Estimates from a network trained on simulations (not simulated directly):

According to ML-r2SCAN+U, KRb3Fe2O6 in #15 has an electron effective mass m* of 12 m₀. At the ML-DFT (r2SCAN) level, SrPtTaO6 in #2 shows an electron effective mass m* of 10 m₀. At the ML-DFT (r2SCAN) level, K3Tl(TeO3)2 in P-3 shows an electron effective mass m* of 1.0 m₀. At the ML-r2SCAN+rVV10 level, H6TeS6 in P21/c shows an electron effective mass m* of 1.2 m₀. At the ML-r2SCAN+rVV10 level, Y6SeSBr7Cl7 in #9 shows an electron effective mass m* of 3 m₀. At the ML-DFT (r2SCAN) level, RaSrMgSO6 in #216 shows an electron effective mass m* of 0.4 m₀. According to ML-r2SCAN+U, Mn2OF3 in Pnma has an electron effective mass m* of 3 m₀. According to ML-r2SCAN+U, BaCo3(CO3)4 in R3 has an electron effective mass m* of 25 m₀. According to ML-DFT (r2SCAN), ZnGaAlS4 in #82 has an electron effective mass m* of 0.3 m₀. At the ML-DFT (r2SCAN) level, La3LuHf6Rh2O21 in #2 shows an electron effective mass m* of 4 m₀. At the ML-DFT (r2SCAN) level, TiNb2SiN2O6 in #1 shows an electron effective mass m* of 2.2 m₀. At the ML-DFT (r2SCAN) level, Sn2GaPuO6 in #225 shows an electron effective mass m* of 11 m₀.